ML estimates (not first-principles results):

formula, space group, system, method, result
trigonal MgO2H2 (0001) on top of rhombohedral barium hexafluorostannate (11-20), -, -, ML-r²SCAN+rVV10 with HSE06 band edges, valence band step from BaSnF6 to MgO2H2 4.7 eV
IrRhSb2Se2, P21, (001) surface plane, an ML model of the study of adsorption in HSE06+D4 (starting from r²SCAN's structures), ΔE_ads(OH) at the HSE06-D4 level 0.2 eV